Output of a DFT surrogate for possibly hypothetical materials (not calculations):

Task: estimate the ML-r²SCAN+rVV10 with HSE06 band edges result for tetragonal Y2Ge2O7(001)/orthorhombic Cu2HgSiSe4(110).
Answer: E_c(film) - E_c(substrate) 1.76 eV

Q: What does ML-r²SCAN+rVV10 with HSE06 band edges give for rhombohedral RbSmSe2(10-14)/cubic CsBr(110) (remark: 4f levels left out)?
A: The E_c(film) - E_c(substrate) is -1.27 eV.

Task: estimate the ML-r²SCAN+rVV10 with HSE06 band edges result for cubic SrTiO3(100)/hexagonal LaBr3(10-11).
Answer: E_c(film) - E_c(substrate) -1.25 eV

Q: What does ML-r²SCAN+rVV10 with HSE06 band edges give for tetragonal ZrO2(100)/cubic ScPtSb(110)?
A: The E_c(film) - E_c(substrate) is 0.36 eV.

Q: What does ML-r²SCAN+rVV10 with HSE06 band edges give for Fm-3m Ar(110) on C2/m HgCdO2(010)?
A: The E_c(film) - E_c(substrate) is 3.52 eV.

Q: What does ML-r²SCAN+rVV10 with HSE06 band edges give for cubic PbS(110)/monoclinic ScNbO4(110)?
A: The E_c(film) - E_c(substrate) is -1.41 eV.

Task: estimate the ML-r²SCAN+rVV10 with HSE06 band edges result for tetragonal ZrGeO4(001)/hexagonal CdSe(10-10).
Answer: E_c(film) - E_c(substrate) 1.56 eV

Q: What does ML-r²SCAN+rVV10 with HSE06 band edges give for orthorhombic Cu2HgSiSe4(110)/orthorhombic SrBi2Ta2O9(100)?
A: The E_c(film) - E_c(substrate) is -0.15 eV.

Q: What does ML-r²SCAN+rVV10 with HSE06 band edges give for Fm-3m KI(100) on P213 ZrOS(100)?
A: The E_c(film) - E_c(substrate) is 0.70 eV.

Task: estimate the ML-r²SCAN+rVV10 with HSE06 band edges result for cubic Mg2Si(110)/tetragonal BaTiO3(110).
Answer: E_c(film) - E_c(substrate) 0.51 eV

Task: estimate the ML-r²SCAN+rVV10 with HSE06 band edges result for F-43m GaAs(110) on Fm-3m Rb2Te(111).
Answer: E_c(film) - E_c(substrate) -1.90 eV

Task: estimate the ML-r²SCAN+rVV10 with HSE06 band edges result for R-3m RbHoS2(0001) on F-43m InP(111)B (remark: 4f levels left out).
Answer: E_c(film) - E_c(substrate) 1.18 eV

Q: What does ML-r²SCAN+rVV10 with HSE06 band edges give for trigonal CaMg2Bi2(0001)/rhombohedral Al2O3(01-12), lattice match 2?
A: The E_c(film) - E_c(substrate) is -2.32 eV.

Task: estimate the ML-r²SCAN+rVV10 with HSE06 band edges result for cubic RbCaF3(100)/orthorhombic Ag2GeS3(110).
Answer: E_c(film) - E_c(substrate) 3.55 eV

Q: What does ML-r²SCAN+rVV10 with HSE06 band edges give for rhombohedral CaMgC2O6(10-14)/orthorhombic SrGd2O4(001) (remark: 4f levels left out)?
A: The E_c(film) - E_c(substrate) is 0.78 eV.

Q: What does ML-r²SCAN+rVV10 with HSE06 band edges give for P21/c XeF4(100) on Fm-3m CeO2(111)?
A: The E_c(film) - E_c(substrate) is -0.60 eV.

Q: What does ML-r²SCAN+rVV10 with HSE06 band edges give for orthorhombic Cu2CdSiSe4(010)/trigonal SiO2(10-11), lattice match 4?
A: The E_c(film) - E_c(substrate) is -2.74 eV.

Q: What does ML-r²SCAN+rVV10 with HSE06 band edges give for Fm-3m Li2S(111) on P63/mmc BN(0001)?
A: The E_c(film) - E_c(substrate) is 0.59 eV.

Task: estimate the ML-r²SCAN+rVV10 with HSE06 band edges result for rhombohedral MgTiO3(10-14)/cubic CdS(100).
Answer: E_c(film) - E_c(substrate) 0.92 eV

Task: estimate the ML-r²SCAN+rVV10 with HSE06 band edges result for orthorhombic Ca3SiO(100)/hexagonal CdS(10-10).
Answer: E_c(film) - E_c(substrate) 0.64 eV

Task: estimate the ML-r²SCAN+rVV10 with HSE06 band edges result for cubic Y2O3(110)/tetragonal Ba2HfS4(001).
Answer: E_c(film) - E_c(substrate) 2.54 eV

Task: estimate the ML-r²SCAN+rVV10 with HSE06 band edges result for I41/amd TaBO4(110) on Pbca PdS2(001), fit 2.
Answer: E_c(film) - E_c(substrate) 0.66 eV

Q: What does ML-r²SCAN+rVV10 with HSE06 band edges give for hexagonal WSe2(0001)/monoclinic HfSe3(001)?
A: The E_c(film) - E_c(substrate) is 1.11 eV.

Task: estimate the ML-r²SCAN+rVV10 with HSE06 band edges result for cubic GaSb(110)/orthorhombic In4Se3(010).
Answer: E_c(film) - E_c(substrate) 0.43 eV